Estimated by a model fitted to DFT

* hexagonal La2O3 in P-3m1, Sb on La's site next to interstitial K: ML-predicted HSE06 binding energy (positive if they attract) (between neutral defects) 1.1 eV
* polar orthorhombic hafnium oxide in Pca21, no. 29, Ba_Hf-La_Hf complex: ML-HSE06 binding energy (positive if they attract) (Ba_Hf(-2) + La_Hf(-1) → Ba_Hf–La_Hf(-3)) -0.08 eV
* 4H-silicon carbide, Au_Si-F_C complex: estimated HSE06 (remark: shallow levels aren't counted) transition level above valence band (+2/+1) 0.65 eV
* wurtzite aluminum nitride, Mn_Al-Re_Al complex: estimated HSE06 binding energy (positive if they attract) (Mn_Al(-1) + Re_Al(-1) → Mn_Al–Re_Al(-2)) 0 eV
* zinc-blende gallium arsenide, F_As-W_Ga complex: ML-predicted HSE06 binding energy (positive if they attract) (F_As(0) + W_Ga(-1) → F_As–W_Ga(-1)) 1.55 eV
* monoclinic gallium oxide, Be_i-Li_i complex: ML-HSE06 binding energy (positive if they attract) (Be_i(+2) + Li_i(+1) → Be_i–Li_i(+3)) -0.56 eV
* IGZO (InGaZnO4) in P2/m, no. 10, Re_Zn-Ta_In complex, an ordered alloy: ML-predicted HSE06 binding energy (positive if they attract) (Re_Zn(+1) + Ta_In(+2) → Re_Zn–Ta_In(+3)) -0.39 eV
* alpha-quartz silica, Mg_Si-Cu_i complex: ML-HSE06 (remark: shallow levels aren't counted) transition level above valence band (+1/0) 2.43 eV
* wurtzite gallium nitride, Ta_Ga-Zn_Ga complex: surrogate HSE06 binding energy (positive if they attract) (Ta_Ga(+1) + Zn_Ga(-1) → Ta_Ga–Zn_Ga(0)) 0.65 eV
* AlAs in F-43m, Be migration by the interstitial mechanism, zinc-blende, charge +2: surrogate HSE06 migration barrier 0.59 eV
* h-boron nitride in P63/mmc, no. 194, Li_B-Cr_i complex: surrogate HSE06 binding energy (positive if they attract) (Li_B(-2) + Cr_i(+1) → Li_B–Cr_i(-1)) 3.61 eV
* copper, diffusion of Cu-site B via Cu vacancies: surrogate r2SCAN migration barrier 0.85 eV